Estimated by a model fitted to DFT

Task: estimate the ML-estimated HSE06 result for the Ga_Ge-N_i complex in germanium.
Answer: defect-pair binding energy for Ga_Ge(-1) + N_i(0) → Ga_Ge–N_i(-1) 0.32 eV

Task: estimate the estimated r2SCAN result for Ru interstitial with charge +3 in HfSiO4 (zircon-type).
Answer: migration barrier 1.47 eV